Values estimated by a neural network:

We ran ML-r2SCAN+rVV10 on monolayer BiOI in contact with TiS2 and found that its unrelaxed work of separation is 0.2 J/m².
When monolayer h-BN in contact with CoSi2(110) is calculated with ML-r2SCAN+rVV10, the unrelaxed work of separation is 0.3 J/m².
When monolayer HfSe2 in contact with Os(0001) is calculated with ML-r2SCAN+rVV10, the unrelaxed work of separation is 1.2 J/m².
We ran ML-r2SCAN+rVV10 on monolayer ZrSe3 in contact with TaSe2 and found that its unrelaxed work of separation is 0.3 J/m².
We ran ML-r2SCAN+rVV10 on monolayer GeS in contact with CoSi2(111) and found that its unrelaxed work of separation is 1.2 J/m².
We ran ML-r2SCAN+rVV10 on monolayer SnO on Au(110) and found that its unrelaxed work of separation is 1.2 J/m².
When monolayer PdSe2 on Co(10-10) is calculated with ML-r2SCAN+rVV10, the unrelaxed work of separation is 3.6 J/m².
We ran ML-r2SCAN+rVV10 on monolayer ZrSe2 in contact with Rh(111) and found that its unrelaxed work of separation is 1.6 J/m².
We ran ML-r2SCAN+rVV10 on monolayer SnS in contact with TaSe2 and found that its unrelaxed work of separation is 0.4 J/m².
When monolayer HfSe2 in contact with ZrSiS is calculated with ML-r2SCAN+rVV10, the unrelaxed work of separation is 0.3 J/m².
We ran ML-r2SCAN+rVV10 on monolayer SnSe in contact with HfTe2 and found that its unrelaxed work of separation is 0.3 J/m².
When monolayer ZrSe3 in contact with Ni(111) is calculated with ML-r2SCAN+rVV10, the unrelaxed work of separation is 1.9 J/m².
When monolayer WS2 in contact with Ru(10-10) is calculated with ML-r2SCAN+rVV10, the unrelaxed work of separation is 1.6 J/m².
We ran ML-r2SCAN+rVV10 on monolayer WSi2N4 on PdTe2 and found that its unrelaxed work of separation is 0.3 J/m².
When monolayer ZrS2 on Bi(0001) is calculated with ML-r2SCAN+rVV10, the unrelaxed work of separation is 0.3 J/m².
When monolayer InSe on ZrN(100) is calculated with ML-r2SCAN+rVV10, the unrelaxed work of separation is 1.7 J/m².
When monolayer WSSe (S side down) in contact with AuAl2(111) is calculated with ML-r2SCAN+rVV10, the unrelaxed work of separation is 0.6 J/m².
When monolayer MoS2 in contact with ZrC(100) is calculated with ML-r2SCAN+rVV10, the unrelaxed work of separation is 0.6 J/m².
We ran ML-r2SCAN+rVV10 on monolayer phosphorene in contact with Zr(0001) and found that its unrelaxed work of separation is 5.2 J/m².
When monolayer ZrNCl in contact with HfSiS is calculated with ML-r2SCAN+rVV10, the unrelaxed work of separation is 0.2 J/m².
We ran ML-r2SCAN+rVV10 on monolayer BiOBr in contact with Fe(110) and found that its unrelaxed work of separation is 0.6 J/m².
We ran ML-r2SCAN+rVV10 on monolayer Sb2Te3 on VSe2 and found that its unrelaxed work of separation is 0.3 J/m².
When monolayer WSi2N4 on Ag(111) is calculated with ML-r2SCAN+rVV10, the unrelaxed work of separation is 0.4 J/m².
We ran ML-r2SCAN+rVV10 on monolayer WSSe (S side down) in contact with Fe(110) and found that its unrelaxed work of separation is 1.4 J/m².